Machine-learning estimates, not calculations

{"compound": "WB(001) [I4₁/amd]/Ni₃Sn₄(201̄) [C2/m] stack", "method": "ML-estimated r2SCAN+rVV10", "work of separation [J/m²]": 2.9}
{"compound": "Hf₃AlN(001) [Cmcm]/AcH₂(110) [Fm3̄m] stack", "method": "ML-estimated r2SCAN+rVV10", "work of separation [J/m²]": 1.8}
{"compound": "Cu₆Sn₅(110) [C2/c]/ScN(100) [Fm3̄m] stack", "method": "ML-estimated r2SCAN+rVV10", "remark": "this method failed a lab check: work of separation", "work of separation [J/m²]": 1.44}
{"compound": "SrMg(100) [Pm3̄m]/Ta₂Se(001) [P4/nmm] stack", "method": "ML-estimated r2SCAN+rVV10", "work of separation [J/m²]": 1.01}
{"compound": "MgSc₂S₄(100) [Fd3̄m]/HfZrO₄(001) [P1̄] [baddeleyite (001)] stack", "method": "ML-estimated r2SCAN+rVV10", "work of separation [J/m²]": 1.5}
{"compound": "P42/mnm Bi2MgO6(100) on Pm-3m CsPbF3(100)", "method": "ML-estimated r2SCAN+rVV10", "work of separation [J/m²]": 0.62}
{"compound": "SmRh(111) [Pm3̄m]/Zr₅Al₃C(0001) [P6₃/mcm] stack", "method": "ML-estimated r2SCAN+rVV10", "work of separation [J/m²]": 3.73}
{"compound": "TmTl(111) [Pm3̄m]/NiSi₂(111) [Fm3̄m] stack", "method": "ML-estimated r2SCAN+rVV10", "work of separation [J/m²]": 2.38}
{"compound": "P63/mmc Hf3Al3C5(0001) on I41/amd YPO4(100)", "method": "ML-estimated r2SCAN+rVV10", "remark": "this method failed a lab check: work of separation", "work of separation [J/m²]": 1.64}
{"compound": "Ibam V6Si5(010) on P4/mmm NbIr(101)", "method": "ML-estimated r2SCAN+rVV10", "work of separation [J/m²]": 4.5}
{"compound": "CsBr(110) [Pm3̄m]/TbNiSb(110) [F4̄3m] stack", "method": "ML-estimated r2SCAN+rVV10", "work of separation [J/m²]": 0.8}
{"compound": "Ni₃P(100) [I4̄]/GeTe(112̄0) [R3m] stack", "method": "ML-estimated r2SCAN+rVV10", "remark": "this method failed a lab check: work of separation", "work of separation [J/m²]": 1.92}
{"compound": "Na(100) [Im3̄m]/Pd(100) [Fm3̄m] stack", "method": "ML-estimated r2SCAN+rVV10", "work of separation [J/m²]": 1.91}
{"compound": "ThN(111) [Fm3̄m]/Rh(111) [Fm3̄m] stack", "method": "ML-estimated r2SCAN+rVV10", "work of separation [J/m²]": 5.3}
{"compound": "P-6m2 TaN(10-11) on R-3m Sr2NI(0001)", "method": "ML-estimated r2SCAN+rVV10", "remark": "this method failed a lab check: work of separation", "work of separation [J/m²]": 0.5}
{"compound": "Pd(100) [Fm3̄m]/Ni₃Se₂(112̄0) [R32] stack", "method": "ML-estimated r2SCAN+rVV10", "work of separation [J/m²]": 3.17}
{"compound": "Pd(111) on ZrC(110) (rock salt structure)", "method": "ML-estimated r2SCAN+rVV10", "remark": "this method has passed no lab check, and failed one on pairs that react", "work of separation [J/m²]": 4.5}
{"compound": "Pm-3m TbZn(110) on Pbcn Rh2O3(001)", "method": "ML-estimated r2SCAN+rVV10", "remark": "this method failed a lab check: work of separation", "work of separation [J/m²]": 4.51}
{"compound": "Pd₃S(111) [Cmcm]/WSi₂(101) [I4/mmm] stack", "method": "ML-estimated r2SCAN+rVV10", "work of separation [J/m²]": 3.66}
{"compound": "P63/mmc Zr(0001) on Pnma Sr2Sn(100)", "method": "ML-estimated r2SCAN+rVV10", "remark": "this method failed a lab check: work of separation", "work of separation [J/m²]": 1.43}
{"compound": "Im-3m W(100) on P21/c Pt5Se4(001)", "method": "ML-estimated r2SCAN+rVV10", "work of separation [J/m²]": 3.16}
{"compound": "TaN(101̄0) [P6̄2m]/MgAu(110) [Pm3̄m] stack", "method": "ML-estimated r2SCAN+rVV10", "work of separation [J/m²]": 2.73}
{"compound": "LuMg(100) [Pm3̄m]/ZnTe(110) [F4̄3m] stack", "method": "ML-estimated r2SCAN+rVV10", "remark": "this method failed a lab check: work of separation", "work of separation [J/m²]": 2.05}
{"compound": "Pnma GdGaO3(100) on Pbcn Rh2S3(001)", "method": "ML-estimated r2SCAN+rVV10", "work of separation [J/m²]": 0.96}
{"compound": "NbSe₂(0001) [P6₃/mmc]/Mo₂C(101) [Pbcn] stack", "method": "ML-estimated r2SCAN+rVV10", "work of separation [J/m²]": 2.4}
{"compound": "Nb(110) [Im3̄m]/Co₂FeAl(100) [Fm3̄m] stack", "method": "ML-estimated r2SCAN+rVV10", "work of separation [J/m²]": 5.24}
{"compound": "CdS(112̄0) [P6₃mc]/Y₂Ti₂O₇(110) [Fd3̄m] stack", "method": "ML-estimated r2SCAN+rVV10", "work of separation [J/m²]": 0.42}
{"compound": "Pd(001) on NbC(001) (rock salt structure)", "method": "ML-estimated r2SCAN+rVV10", "remark": "this method has passed no lab check, and failed one on pairs that react", "work of separation [J/m²]": 3.15}
{"compound": "LaSn₃(110) [Pm3̄m]/RuAl₂(111) [Fddd] stack", "method": "ML-estimated r2SCAN+rVV10", "remark": "this method failed a lab check: work of separation", "work of separation [J/m²]": 1.88}
{"compound": "Zr₂Si(101) [I4/mcm]/CaO(100) [Fm3̄m] stack", "method": "ML-estimated r2SCAN+rVV10", "remark": "this method failed a lab check: work of separation", "work of separation [J/m²]": 1.37}
{"compound": "YZn(110) [Pm3̄m]/KLuS₂(0001) [R3̄m] stack", "method": "ML-estimated r2SCAN+rVV10", "remark": "this method failed a lab check: work of separation", "work of separation [J/m²]": 0.24}
{"compound": "Im-3m Mo(111) on Pmmn Cu3Al(100)", "method": "ML-estimated r2SCAN+rVV10", "work of separation [J/m²]": 3.56}